Estimated by a model fitted to DFT

- R-3m PdCoO2(01-12) on Fm-3m Ni(111): ML-estimated r2SCAN+rVV10 work of separation per unit area 2.67 J m-2
- Cmcm Pd3S(001) on I-42d CaGeN2(100): ML-estimated r2SCAN+rVV10 (remark: this method failed a lab check: work of separation) work of separation per unit area 2.22 J m-2
- cubic Ir(110) on a cubic La2Hf2O7(110) substrate: ML-estimated r2SCAN+rVV10 (remark: this method failed a lab check: work of separation) work of separation per unit area 1.51 J m-2
- cubic PdCu3(100) on a fluorite-type DyH2(111) substrate: ML-estimated r2SCAN+rVV10 work of separation per unit area 2.47 J m-2
- P6/mmm TaB2(10-12) on Pm-3m KMgF3(100): ML-estimated r2SCAN+rVV10 (remark: this method failed a lab check: work of separation) work of separation per unit area 1.06 J m-2
- oP10-CrB4(100) on a hexagonal Ru(10-10) substrate: ML-estimated r2SCAN+rVV10 work of separation per unit area 5.47 J m-2
- P-3m1 Ni2In3(10-10) on P63/mmc La(0001): ML-estimated r2SCAN+rVV10 work of separation per unit area 2.76 J m-2
- tetragonal Ta2B(101) on an orthorhombic Bi2O2S(021) substrate: ML-estimated r2SCAN+rVV10 (remark: this method failed a lab check: work of separation) work of separation per unit area 3.03 J m-2
- orthorhombic YGe3(010) on an orthorhombic Gd3GaO6(110) substrate: ML-estimated r2SCAN+rVV10 (remark: this method failed a lab check: work of separation) work of separation per unit area 1.5 J m-2
- P-3m1 La2O2S(01-11) on P21/c NdS2(100): ML-estimated r2SCAN+rVV10 work of separation per unit area 1.13 J m-2
- Pnma NiGe(001) on Fm-3m HfO2(110): ML-estimated r2SCAN+rVV10 (remark: this method failed a lab check: work of separation) work of separation per unit area 1.06 J m-2
- Cmce BaSiN2(010) on Fd-3m La2Zr2O7(110): ML-estimated r2SCAN+rVV10 work of separation per unit area 0.67 J m-2
- Pnma ZrPtGe(100) on R-3m PtCoO2(0001): ML-estimated r2SCAN+rVV10 work of separation per unit area 6.11 J m-2
- cubic CuCl(100) on a fluorite ThO2(110) substrate: ML-estimated r2SCAN+rVV10 work of separation per unit area 1.05 J m-2
- V(110)/ZrC(110): ML-estimated r2SCAN+rVV10 (remark: this method has passed no lab check, and failed one on pairs that react) interface separation energy 4.99 J m-2
- hexagonal PrBr3(10-11) on a cubic CdS(100) substrate: ML-estimated r2SCAN+rVV10 work of separation per unit area 0.55 J m-2
- tetragonal Zr3Te(101) on a tetragonal CoSn2(100) substrate: ML-estimated r2SCAN+rVV10 work of separation per unit area 2.59 J m-2
- B2 HoRh(110) on a cubic Cu3Au(110) substrate: ML-estimated r2SCAN+rVV10 work of separation per unit area 3.05 J m-2
- Ruddlesden-Popper Ba2ZrS4(001) on a triclinic HfZrO4(001) [baddeleyite (001)] substrate: ML-estimated r2SCAN+rVV10 work of separation per unit area 1.09 J m-2
- tetragonal Y2BiO2(101) on a rhombohedral SrSn2As2(0001) substrate: ML-estimated r2SCAN+rVV10 work of separation per unit area 0.6 J m-2
- Ba(110)/GaN(11−20): ML-estimated r2SCAN+rVV10 (remark: this method failed its lab check) interface separation energy 1.48 J m-2
- hexagonal Ta3AlC2(0001) on a cubic Nb3Ge(100) substrate: ML-estimated r2SCAN+rVV10 work of separation per unit area 4.85 J m-2
- cubic AuZn(111) on a MoSi2-type TaNi2(110) substrate: ML-estimated r2SCAN+rVV10 work of separation per unit area 3.32 J m-2
- I4/mmm MoSi2(110) on P42/mnm ZnF2(100): ML-estimated r2SCAN+rVV10 (remark: this method failed a lab check: work of separation) work of separation per unit area 0.71 J m-2
- CaCu5-type YCo5(0001) on a rhombohedral Fe2O3(0001) substrate: ML-estimated r2SCAN+rVV10 (remark: this method failed a lab check: work of separation) work of separation per unit area 2.49 J m-2
- pyrite-type CuS2(110) on a cubic MgAl2O4(110) substrate: ML-estimated r2SCAN+rVV10 (remark: this method failed a lab check: work of separation) work of separation per unit area 1.07 J m-2
- Ce(111)/Ta-terminated Ta2N(10−11): ML-estimated r2SCAN+rVV10 (remark: this method has passed no lab check, and failed one on pairs that react) interface separation energy 3.76 J m-2
- I4/m Hf5Te4(110) on Ibam SiS2(010): ML-estimated r2SCAN+rVV10 (remark: this method failed a lab check: work of separation) work of separation per unit area 0.37 J m-2
- Ni(111)/Li2SiO3(100): ML-estimated r2SCAN+rVV10 (remark: this method failed a lab check: a work of adhesion's change between two substrates) interface separation energy 0.63 J m-2
- cubic Pd13Te3(100) on a cubic YNiBi(100) substrate: ML-estimated r2SCAN+rVV10 (remark: this method failed a lab check: work of separation) work of separation per unit area 2.5 J m-2
- Ti(0001) on PbF2(111) (fluorite structure): ML-estimated r2SCAN+rVV10 (remark: this method failed a lab check: a work of adhesion's change between two substrates) interface separation energy 2.21 J m-2
- tetragonal CoPt(100) on an orthorhombic GeSe(001) substrate: ML-estimated r2SCAN+rVV10 (remark: this method failed a lab check: work of separation) work of separation per unit area 2.51 J m-2